Estimated by a model fitted to DFT

At the surrogate HSE level, the lithium–arsenic complex (Li_{Al}–As_{La}) in rhombohedral AlLaO3 shows a binding energy (positive if they attract) (As_La(-2) + Li_Al(-2) → As_La–Li_Al(-4)) of -0.22 eV.
At the ML-HSE level, the zirconium–silicon complex (Zr_{Hf}–Si_{O}) in ferroelectric orthorhombic HfO2 shows a binding energy (positive if they attract) (between neutral defects) of 0.14 eV.
At the estimated HSE level, an indium divacancy (V_{In}–V_{In}) in bixbyite In2O3 shows a binding energy (positive if they attract) (v_In(-3) + v_In(0) → v_In–v_In(-3)) of 1.02 eV.
At the ML-estimated HSE level, the beryllium–vacancy complex (Be_{i}–V_{Ga}) in monoclinic Ga2O3 shows a binding energy (positive if they attract) (v_Ga(0) + Be_i(+2) → v_Ga–Be_i(+2)) of 2.05 eV.
At the estimated HSE level, interstitial Cr next to interstitial O in α-quartz SiO2 [P3221] shows a binding energy (positive if they attract) (Fermi level at mid-gap) of 3.25 eV.
According to estimated HSE, a vanadium interstitial neighboring chlorine replacing oxygen in monoclinic ZrO2 has a binding energy (positive if they attract) (Cl_O(-1) + vanadium_i(-1) → Cl_O–vanadium_i(-2)) of 0.7 eV.
At the surrogate HSE level, Ge on Al's site next to interstitial Li in alpha-Al2O3 [R-3c] shows a binding energy (positive if they attract) (Ge_Al(-2) + Li_i(+1) → Ge_Al–Li_i(-1)) of 1.58 eV.
According to estimated HSE, the zinc–selenium complex (Zn_{Si}–Se_{Si}) in zinc blende SiC has a binding energy (positive if they attract) (Se_Si(+2) + Zn_Si(-2) → Se_Si–Zn_Si(0)) of 1.92 eV.
According to ML-estimated HSE, the iron–chlorine complex (Fe_{i}–Cl_{N}) in AlN has a binding energy (positive if they attract) (Cl_N(0) + Fe_i(0) → Cl_N–Fe_i(0)) of 0.6 eV.
At the ML-estimated HSE level, the potassium–silicon complex (K_{i}–Si_{Ga}) in GaN shows a binding energy (positive if they attract) (Fermi level at mid-gap) of -0.46 eV.
According to ML-predicted HSE, a nitrogen interstitial neighboring a substitutional vanadium atom in cubic diamond (C) has a binding energy (positive if they attract) (vanadium_C(0) + N_i(0) → vanadium_C–N_i(0)) of 3.06 eV.
According to surrogate HSE, Cl on Si's site next to interstitial Co in diamond cubic Si [Fd-3m] has a binding energy (positive if they attract) (Cl_Si(0) + Co_i(0) → Cl_Si–Co_i(0)) of 1.33 eV.
At the surrogate HSE level, As on N's site next to S on N's site in h-BN [P63/mmc] shows a binding energy (positive if they attract) (As_N(0) + S_N(-1) → As_N–S_N(-1)) of 0.79 eV.
According to estimated HSE, Mg on Zr's site next to N on O's site in HfZrO4 [Pc] (an ordered alloy) has a binding energy (positive if they attract) (between neutral defects) of 2.89 eV.
According to ML-HSE, the sodium–molybdenum complex (Na_{i}–Mo_{Ge}) in rutile GeO2 has a binding energy (positive if they attract) (Mo_Ge(+1) + Na_i(+1) → Mo_Ge–Na_i(+2)) of -0.25 eV.
At the estimated HSE level, C on O's site next to interstitial Be in rutile TiO2 [P42/mnm] shows a binding energy (positive if they attract) (Fermi level at the host's own trapped hole's level) of -0.26 eV.
At the ML-HSE level, the manganese–fluorine complex (Mn_{i}–F_{As}) in GaAs shows a binding energy (positive if they attract) (F_As(0) + Mn_i(0) → F_As–Mn_i(0)) of 1.28 eV.
According to ML-HSE, the yttrium–beryllium complex (Y_{Zn}–Be_{In}) in ZnGaInO4 [P2/m] (alloy with ordered site occupancy) has a binding energy (positive if they attract) (Be_In(0) + Y_Zn(+1) → Be_In–Y_Zn(+1)) of 0.39 eV.
At the surrogate HSE level, the zirconium–lutetium complex (Zr_{W}–Lu_{W}) in 2H-WSe2 [P63/mmc] shows a binding energy (positive if they attract) (Lu_W(+1) + Zr_W(0) → Lu_W–Zr_W(+1)) of 0.79 eV.